Estimates, from a fitted model

For each compound: ML-estimated volume per atom [Å³]; ML-estimated highest phonon frequency [cm⁻¹]; ML-estimated Debye temperature θ_D [K]; ML-estimated coefficient of linear thermal expansion [ppm/°C]
PdTl₃F₇ is 17.67 506 160 26.8
SmHRu₂SO₉ is 11.89 1781 380 8.8
S₀.₂₅Mo₄.₇₅PB₂ is 12.36 608 480 7.8
Sb₃As₂N₁₅O₁₅ is 15.83 1771 250 18.6
CsNdHgO₃ is 19.93 620 210 13.8
Rb₂Hg₆S₇ is 26.5 323 160 18.2
La2AgCl5O is 23.8 435 210 20.5
RbTaAg₂Se₄ is 29.5 281 120 21.5